Cu2PtAl3 (Cmmm, No. 65) by ML-r2SCAN, from the Fermi surface → average plasma frequency 6.21 eV
Sc5As3 (P6_3/mcm, No. 193) by ML-DFT (r2SCAN) → ω_p 2.34 eV
Al2HfTi2 (I4/mmm, No. 139) by ML-DFT (r2SCAN) → ω_p 3.39 eV
ScCu5SbO2 (Pmn2_1, No. 31) by ML-DFT (r2SCAN) → ω_p 3.30 eV
YCrAg2 (Pm, No. 6) by ML-DFT (r2SCAN) → ω_p 3.02 eV
Sr4MgZn3Si2Ge2 (P-6m2, No. 187) by ML-DFT (r2SCAN) → ω_p 1.75 eV
Ti4NiP (I422, No. 97) by ML-DFT (r2SCAN) → ω_p 2.52 eV
Zn3Cu2SiGe2Pd4 (Fm-3m, No. 225) by ML-DFT (r2SCAN) → ω_p 6.07 eV
Ba14AgGe42Ir7Pd9 (R-3m, No. 166) by ML-DFT (r2SCAN) → ω_p 1.98 eV
Ca2CoSn3 (Fmmm, No. 69) by ML-DFT (r2SCAN) → ω_p 2.10 eV
Ba2Au3Ga4Sn (P-4m2, No. 115) by ML-DFT (r2SCAN) → ω_p 4.27 eV
Sr3Rh3Bi4 (I-43d, No. 220) by ML-DFT (r2SCAN) → ω_p 2.12 eV
Zn7Ga14Co2Cu (I4/mmm, No. 139) by ML-DFT (r2SCAN) → ω_p 4.80 eV
ZnSb3 (Pmm2) by ML-r2SCAN+rVV10 → ω_p 6.69 eV
In7Sn5 (Pmm2) by ML-DFT (r2SCAN) → ω_p 7.70 eV
LaPd6Zn4 (P-6m2, No. 187) by ML-DFT (r2SCAN) → ω_p 3.97 eV